Machine-learning estimates, not calculations

ML-r²SCAN+rVV10 gives fcc Pt(111) grown on SiO2(101) [P41212] (remark: this method failed a lab check: work of separation) an ideal work of separation (W_sep) of 1.7 J/m2.